Learned estimates of DFT results for possibly hypothetical materials (not first-principles results).

We ran ML-r²SCAN on Ba2Sr6In17Ir6Pt2 (space group C2/m) and found that its heat of formation is -0.55 eV atom⁻¹.
When Ru(0001) on top of KMgF3(110) (cubic perovskite structure) is calculated with ML-r²SCAN+rVV10 with HSE06 band edges, the electron injection barrier is 3.57 eV.
We ran ML-r²SCAN on a Rh3NbMg2(01-11) slab (space group P-3m1) and found that its electron work function is 3.90 eV.
When AuYTl2S3 (space group C2/c) (temperature: 300) is calculated with ML-r²SCAN+rVV10, the average LTC at 300 K excluding isotope scattering, from r2SCAN Boltzmann transport calculations is 0.74 W/mK.
We ran ML-r²SCAN+rVV10 on Os(0001) on PdSi(011) (MnP structure) (remark: this method failed a lab check) and found that its work of separation W_sep is 3.69 J m-2.
We ran ML-r²SCAN on Au2Ag3Y2 (space group Cmmm) and found that its heat of formation is -0.50 eV atom⁻¹.
When an In5Y3S12(10-1) slab (space group P2_1/m) (from the bulk band edges) is calculated with ML-r²SCAN, the ionization potential is 6.34 eV.
We ran ML-r²SCAN+rVV10 with HSE06 band edges on the cubic CaF2(110)/tetragonal PtS(112) heterojunction and found that its valence band discontinuity ΔE_v (positive if higher in CaF2) is -4.57 eV.
When melt-quenched amorphous Te62As19Se11Sb8 is calculated with ML-r²SCAN+D3 (remark: a learned potential made the glass), the formation energy per atom is 0.07 eV atom⁻¹.
When melt-quenched amorphous Al2O3-Sc2O3-Ta2O5 (molar ratio 48:35:17) is calculated with ML-HSE (remark: a learned potential made the glass), the predicted bandgap with tail states is 5.14 eV.
We ran ML-HSE on amorphous Al56Pr30Si11Ti3 oxide (remark: a learned potential made the glass) and found that its predicted bandgap with tail states is 5.07 eV.
When Al2O3 covered by largely disordered AlHf is calculated with ML-r²SCAN (remark: a learned potential made the glass; this method failed a lab check), the effective metal work function is 3.63 eV.
When Ti3Ba2O8 (space group C2/m) is calculated with ML-r²SCAN, the r2SCAN-calculated ε_inf is 4.50.
We ran ML-r²SCAN+rVV10 on trigonal La2O3(0001) deposited on tetragonal CuAlS2(110) (remark: this method failed a lab check) and found that its work of separation W_sep is 1.35 J m-2.
We ran ML-HSE06 + spin-orbit coupling on Al0.625Ga0.375As0.25Sb0.75/Zn0.25Cd0.1875Mg0.5625S0.375Se0.625 grown on InP(001) (remark: this method failed a lab check) and found that its valence band discontinuity ΔE_v (positive if higher in Al0.625Ga0.375As0.25Sb0.75) is 1.99 eV.
When Ti7O11N2 (space group P1) is calculated with ML-r²SCAN+rVV10, the shear modulus of elasticity is 83 GPa.